Estimates, from a fitted model

Columns: ML-estimated volume per atom [Å³]; ML-estimated formation enthalpy per atom [eV/atom]; ML-estimated thermal conductivity κ [W/(m K)]
In<sub>0.4</sub>Ga<sub>0.6</sub>NO<sub>0.052</sub> | 12.81, -0.49, 23.4
NaIn<sub>2</sub>Te<sub>3</sub>Br | 33.8, -0.71, 0.54
FeGe<sub>6</sub>IN<sub>4</sub>O | 18.03, -0.23, 2.77
NaGdTe<sub>2</sub> | 32.0, -1.5, 1.42
Ca3Si3Bi2O12 | 13.27, -2.8, 2.14
Cs<sub>4</sub>MnCl<sub>6</sub> (space group R-3c, rhombohedral) | 34.9, -2.1, 0.65
Li<sub>4</sub>O<sub>4</sub>Si | 9.21, -2.7, 4.27
Zn<sub>7</sub>As<sub>6</sub>H<sub>4</sub>S<sub>24</sub> | 21.3, -0.42, 1.64
RbAu(TaO<sub>3</sub>)<sub>4</sub> | 13.49, -2.7, 2.46
Mg<sub>3</sub>H<sub>2</sub>CSO<sub>8</sub> | 10.01, -2.1, 2.44
Sr2La2Zn2Ti2O11 | 12.60, -3.2, 2.14
B<sub>6</sub>AsH<sub>10</sub>NO<sub>15</sub> | 9.54, -1.7, 1.74
FeN2Cl4O3 | 19.55, -0.50, 1.77
Y<sub>4</sub>NiGa<sub>12</sub> | 18.43, -0.57, 22.6
KRh<sub>4</sub>Sn<sub>2</sub> | 19.19, -0.32, 12.8
Mo<sub>2</sub>B<sub>5</sub> | 8.78, -0.40, 66
Zn<sub>2</sub>Mg<sub>2</sub>As<sub>2</sub>O | 17.17, -1.0, 2.09
K<sub>3</sub>CoNCl<sub>4</sub>O<sub>3</sub> | 21.9, -1.5, 1.00
Sc<sub>3</sub>Ge<sub>2</sub> | 20.0, -1.0, 3.29
CeGaRh<sub>2</sub>O<sub>2</sub> | 14.52, -1.9, 2.57
Mn<sub>2</sub>NiP<sub>2</sub>H<sub>2</sub>O<sub>9</sub> | 10.45, -2.1, 2.48
AgCs<sub>5</sub>C<sub>3</sub>Ti<sub>2</sub>O | 28.6, -0.54, 0.94
RbBF<sub>6</sub> | 15.40, -2.5, 1.64
K<sub>3</sub>TlCu<sub>5</sub> | 25.2, 0.06, 36.2